CrSr2AsO6 (I4/m) was studied in ML-HSE06, where its R (below E_g) equals 0.120.

Tungsten substituting for niobium in NbYO4 (I41/a) was studied in ML-r²SCAN with HSE06 band edges (remark: further charges may be stable), where its (+1/0) donor level below the conduction band equals 1.46 eV.